Surrogate-model predictions for real and hypothetical materials

With ML-r²SCAN+rVV10 with HSE06 band edges, we obtain for Ca(001) on Sb2O3(100) (valentinite structure) an n-type barrier height of 0.42 eV.
With ML-DFT-r2SCAN, we obtain for a film of MgB<sub>2</sub> on BeTe(001) an interface energy E<sub>int</sub> of 0.37 J/m2.
Calculations on the interchange of one Pt atom and one Ti atom in Ti<sub>3</sub>CoPt<sub>2</sub> (P4/mmm, #123) (charge: 0) with ML-DFT-r2SCAN yield a formation energy of a close antisite pair of 1.15 eV.
With ML-r²SCAN+rVV10, we obtain for melt-quenched amorphous Hf–Ga–O (32.5 at.% Hf, 1 at.% Ga and 66.5 at.% O) (remark: a learned potential made the glass) an elastic modulus of 151 GPa.
Calculations on the ZrO<sub>2</sub>/crystalline Ag<sub>3</sub>Ru interface with ML-DFT-r2SCAN (remark: a learned potential made the glass; this method failed a lab check) yield an effective work function (EWF) of 4.35 eV.
Calculations on Ti<sub>3</sub>Sb (Pm-3n, #223) with ML-DFT-r2SCAN yield a bulk resistivity at room temperature of 89 micro-ohm cm.
Calculations on La<sub>Sr</sub> in antiperovskite Sr<sub>3</sub>GeO (Pnma, #62) with ML-DFT-HSE06 (remark: further charges may be stable) yield a trap level E<sub>t</sub> − E<sub>v</sub> (+1/0) of 0.70 eV.
With ML-r²SCAN with HSE06 band edges, we obtain for Li<sub>Mg</sub> in MgBeNb<sub>2</sub>Br<sub>6</sub>F<sub>6</sub> (P-1, #2) (in the growth that favours it most) (remark: further charges may be stable) a defect formation energy E^f for a mid-gap Fermi level of 0.29 eV.
With ML-r²SCAN+U, we obtain for FeInAl<sub>2</sub>O<sub>6</sub> (C2/c, #15) an estimated energy band gap of 2.72 eV.
With ML-r²SCAN+rVV10, we obtain for Ba<sub>2</sub>SeO (P-4, #81) an effective mass of holes of 1.67 m_e.
With ML-DFT-r2SCAN, we obtain for CaNi4Re8 (I4/mmm) a ΔE<sub>f</sub> of 0.01 eV/atom.
With ML-DFT-r2SCAN, we obtain for the Sc<sub>2</sub>VIr<sub>5</sub>B<sub>2</sub>(311) surface (P4/mbm, #127) a WF of 4.42 eV.